Surrogate-model predictions for known or invented materials (not simulated directly):

(SiO2)0.795(Y2O3)0.127(Al2O3)0.078 glass / ML-r²SCAN with HSE06's shift (remark: a learned potential made the glass; this method failed a lab check) / predicted E_g (Tauc): 6.60 eV
film of Zr(0001) on thortveitite-structured Y2Si2O7(110) / ML-r²SCAN+rVV10 with HSE06 band edges / n-type SBH: 1.61 eV
SmPtIn(20-21) (space group P-62m) / ML-RPBE / RPBE-calculated adsorption energy E_ads for HCOO: -2.63 eV
amorphous Y54Ca23Si23 oxynitride with 12% N / ML-r²SCAN+rVV10 (remark: a learned potential made the glass) / formation energy: -3.30 eV/atom
K2GeTeO6 (space group P-31c) / ML-r2SCAN / modulus of rigidity (G): 40.8 GPa
MnCo2Ga4 (space group C222) / ML-r2SCAN / enthalpy of formation: -0.18 eV/atom
MgGa2SiN4 (space group I-42m) / ML-r2SCAN / Tr(κ_L)/3 of the isotopically pure material at 300 K (BTE, r2SCAN functional): 94 W/mK
Cs6W2O9 (space group I4/m), neutral point defect Va_Cs, Cs-rich growth conditions / ML-r2SCAN / E_form: 3.61 eV